Q: What does ML-r2SCAN give for orthorhombic Sc4AsGa12 [Ibam]?
A: The ε_2^inter(1.5 eV) is 43.0.

Q: What does ML-r2SCAN give for trigonal Ru3ZrHf2 [P-3m1]?
A: The ε_2^inter(1.5 eV) is 25.2.

Q: What does ML-r2SCAN give for Mg3O2Si4 [C2/m]?
A: The ε_2^inter(1.5 eV) is 6.11.

Q: What does ML-r2SCAN give for Zr2Cu3Sn [Fmmm]?
A: The ε_2^inter(1.5 eV) is 24.8.

Q: What does ML-r2SCAN give for Zr3Si [Pmmn]?
A: The ε_2^inter(1.5 eV) is 28.8.

Task: estimate the ML-r2SCAN result for orthorhombic AuPtSc [Imma].
Answer: ε_2^inter(1.5 eV) 22.7

Task: estimate the ML-r2SCAN result for Mg3RuIn [Fmmm].
Answer: ε_2^inter(1.5 eV) 18.4

Q: What does ML-r2SCAN give for orthorhombic InPd2Sc2 [Immm]?
A: The ε_2^inter(1.5 eV) is 18.4.